In place of calculations or measurements, all entries below give a machine-learned model's estimate of what the named method would yield. Some random noise has been added.

For a single In atom replacing Si at the buried interface of Sr (fcc)-covered Si(001) (remark: an idealized interface), ML-predicted r2SCAN gives the segregation energy (energy change on moving the dopant from inside the semiconductor to its most stable interface site) as -1.22 eV.
Our ML-predicted r2SCAN estimate of the relaxed film-substrate work of separation for a film of RuAl(110) on ZrO2(111) (baddeleyite structure) with 8.1 atoms of Cr per square nanometre at the interface (remark: not checked against measurements) is 1.59 J/m2.
Question: For interstitial Ta added to the C3V complex in Ge (Fd-3m), what is the attachment energy (one extra neutral interstitial joining a neutral cluster, positive if bound) in ML-predicted HSE06? Answer: 5.8 eV.
Property: pair binding energy; system: a pair of adjacent defects in Si2N2O (Cmc21) comprising Cd occupying one Si site and Nb on the N sublattice (remark: all defects neutral); ML-predicted HSE06 value: 3.42 eV.
ML-predicted HSE06 puts the defect-defect binding energy for an extra Pd atom between lattice sites trapped at the As monovacancy in zinc-blende GaAs (remark: all defects neutral) at 3.6 eV.
In ML-predicted r2SCAN, the interfacial dopant segregation energy associated with substitutional C at the buried interface of YB2-covered Ge(001) (remark: an idealized interface) is -0.8 eV.
As for Ru at a site normally held by Hf in the first coordination shell of one Cd atom in place of a host Hf atom in HfO2 (P21/c), the pair stabilization energy (energy saved by combining two neutral defects into a neutral complex) with ML-predicted HSE06 comes out at 1.5 eV.
This section concerns Er3Si5 on Si(110) with substitutional Al on the Si site at the interface (remark: an idealized interface), whose segregation energy (dopant energy at the best interface site minus that inside the semiconductor) in ML-predicted r2SCAN is -0.9 eV.
Evaluating the dopant segregation energy (best interface site relative to the semiconductor interior, negative if the interface is preferred) for substitutional Zn on the Ge site at an interface site in the Fe (bcc)/Ge(110) stack (remark: an idealized interface) with ML-predicted r2SCAN gives -0.9 eV.
Here the neutral complex binding energy for a complex of one Co atom adsorbed on the sheet and Nb on the W sublattice at nearest-neighbour separation in monolayer WS2 is given by ML-predicted HSE06 as 2.4 eV.
For a single Br atom replacing O and the Na interstitial on neighbouring sites in α-Al2O3, the ML-predicted HSE06 binding energy (separated minus paired, all defects neutral) is -0.7 eV.
Property: impurity-modified work of separation; system: AgMg(110) on ScB2(10-11) (aluminium diboride structure) with 3.6 C atoms per square nanometre where the two meet (remark: this method has passed no lab check, and failed one on pairs that react); ML-predicted r2SCAN+rVV10 value: 1.7 J/m².
Density functional theory with ML-predicted HSE06 puts the full dissociation energy (cost of separating the cluster into a vacancy and individual dopants, all neutral) for a single GaN3V defect in germanium at 5.7 eV.
As for Zr-ended aluminium diboride-type ZrB2(0001) coated with Ag(111), with O at a dose of 1.3e15 cm^-2 at the boundary (remark: not checked against measurements), the work of separation with ML-predicted r2SCAN comes out at 0.3 J/m².
Our ML-predicted r2SCAN estimate of the bulk-to-interface segregation energy for interstitial Cu at the plane of contact between Ta2AlC and Si(001) (remark: an idealized interface) is about -2.13 eV.
Within ML-predicted HSE06, the pair binding energy (energy of the isolated neutral defects minus that of the neutral pair) for the Mg-on-Si substitution adjacent to a single C atom replacing Ge in SiGe, ordered as zinc blende (the real alloy is random) comes to about 1.31 eV.
